* orthorhombic SnAg2BaTe4 (Ama2, #40): ML-r2SCAN and r2SCAN+rVV10 static dielectric constant 13.3
* rhombohedral WCa3O6 (R-3, #148): ML-r2SCANh static dielectric constant 12.9
* monoclinic Al2GeO5 (P2_1/c, #14): ML-r2SCAN and HSE06 static dielectric constant 8.1
* triclinic Fe7HfBaCs7Se17 (P-1, #2): ML-r2SCAN+rVV10 and HSE06 static dielectric constant 9.4
* monoclinic Co2ZnAs2S6O2 (C2/m, #12): ML-r2SCAN+U, with HSE06's ε∞ static dielectric constant 8.5
* TlIn3O5 (C2/m): ML-r2SCAN meta-GGA static dielectric constant 23.8
* triclinic Be2CON2 (P1, #1): ML-r2SCAN and r2SCAN+rVV10 static dielectric constant 7.2
* triclinic Sc2MgSb3Te10P (P1, #1): ML-r2SCAN and r2SCAN+rVV10 static dielectric constant 31.4
* triclinic Al2CaBa6S4O6 (P-1, #2): ML-r2SCAN and r2SCAN+rVV10 static dielectric constant 15.1
* orthorhombic BiSrO2Cl (Cmcm, #63): ML-r2SCAN meta-GGA static dielectric constant 12.6
* tetragonal GaOCl (P4/nmm, #129): ML-r2SCAN and r2SCAN+rVV10 static dielectric constant 7.8
* rhombohedral CdKBr3 (R3m, #160): ML-r2SCAN and r2SCAN+rVV10 static dielectric constant 8.6
* orthorhombic Mn2La4CaSrO12 (Cmcm, #63): ML-r2SCAN+U and HSE06 static dielectric constant 30.1
* orthorhombic Hf2ON2 (Cmc2_1, #36): ML-r2SCAN meta-GGA static dielectric constant 14.6
* orthorhombic Mn2Lu2O7 (Pna2_1, #33): ML-r2SCAN+U and HSE06 static dielectric constant 19.1
* monoclinic Mn2P4O13 (P2_1/c, #14): ML-r2SCAN+U and HSE06 static dielectric constant 6.35